Estimates, from a fitted model

ML-estimated refractive index:
Ca₃Al₂O₁₂Ag₁₂: 2.30
HSeCN: 1.97
Sm₄Ge₂S₃O₇: 2.22
MnPbSc₂S₆: 2.90
KAgSr₂N₂: 2.45
BaMg2O4: 1.82
Nb₂Ba₂O₇: 2.13
BiCoNd₂O₆: 2.40
NaGe₃BO₈: 1.70
Mg₃Rb₂Se₄O₁₂: 1.68
(NH4)2CrF6: 1.46
Mg₄NaSb₃: 3.45
CsBrO2: 1.65
GeSe₃Sr: 2.49
NiFe₂CaCO₇: 2.08
FeNaRb₃F₆: 1.43
Ag2H6Si4Se2O7F6: 1.61
Sn₂Zn₂K₃N₂F₉: 1.58
ScRbSi₂Se₂O₁₀: 1.71
C₀.₉₅Se₀.₀₅: 2.42
Na2H2CrO5: 1.74
Mo₂CrVO₈: 2.76
K2Ba2(SO4)3: 1.59
AlInSCl4: 1.72